# Values estimated by a neural network for possibly hypothetical materials

Within ML-r2SCAN+rVV10, amorphous Ga73In16Si11 oxide (remark: a learned potential made the glass) is found to have an E-modulus of 108 GPa.
Zn71B15P14 glass (at.%) was studied in ML-r2SCAN (remark: a learned potential made the glass; the modulus is about 15% above a fully relaxed glass's), where its E-modulus equals 76 GPa.
amorphous W65B24Si11 oxide was studied in ML-r2SCAN+rVV10 (remark: a learned potential made the glass), where its E-modulus equals 37.3 GPa.
Within ML-r2SCAN+rVV10, amorphous (SiO2)0.456(B2O3)0.152(CaO)0.278(Ta2O5)0.114 (remark: a learned potential made the glass) is found to have an E-modulus of 63 GPa.